# Values estimated by a neural network for possibly hypothetical materials (not simulated directly)

ML-DFT (r2SCAN) gives the (0001) BaRhAs surface (#189) a WF of 1.77 eV.